formula  functional  remark  Young's modulus E [GPa]
amorphous Sn84Zn10W6 oxide  ML-r²SCAN+rVV10  a learned potential made the glass  120